Machine-learning estimates, not calculations

1. B2 VTc(111) grown on rock-salt InTe(111): ML-estimated r2SCAN+rVV10 W_sep 3.25 J m⁻²
2. tetragonal FePt(101) grown on cubic MgAu(110): ML-estimated r2SCAN+rVV10 W_sep 2.99 J m⁻²
3. cubic GaAs(110) grown on tetragonal InGaP2(100) [zincblende (110)]: ML-estimated r2SCAN+rVV10 W_sep 1.81 J m⁻²
4. bcc Cr(110) grown on marcasite-type CuSe2(101): ML-estimated r2SCAN+rVV10 W_sep 3.56 J m⁻²
5. bcc Mo(110) grown on MAX-phase Ti2AlN(0001): ML-estimated r2SCAN+rVV10 W_sep 5.78 J m⁻²
6. marcasite-type NiSb2(101) grown on fcc Ag(100): ML-estimated r2SCAN+rVV10 W_sep 1.57 J m⁻²
7. rhombohedral Bi(0001) grown on orthorhombic Sb2S3(101): ML-estimated r2SCAN+rVV10 (remark: this method failed a lab check: work of separation) W_sep 0.26 J m⁻²
8. Immm LiC(112) on Pnnm FeAs2(010): ML-estimated r2SCAN+rVV10 W_sep 0.64 J m⁻²
9. Pmmn TaNi3(010) on P-3m1 CaMg2Sb2(10-11): ML-estimated r2SCAN+rVV10 (remark: this method failed a lab check: work of separation) W_sep 2.29 J m⁻²
10. hexagonal Nb2AlC(0001) grown on orthorhombic Si2N2O(110): ML-estimated r2SCAN+rVV10 (remark: this method failed a lab check: work of separation) W_sep 2.83 J m⁻²
11. cubic SrMg(111) grown on cubic YIr2(111): ML-estimated r2SCAN+rVV10 W_sep 2.94 J m⁻²
12. orthorhombic V6Si5(010) grown on fcc Th(100): ML-estimated r2SCAN+rVV10 W_sep 3.02 J m⁻²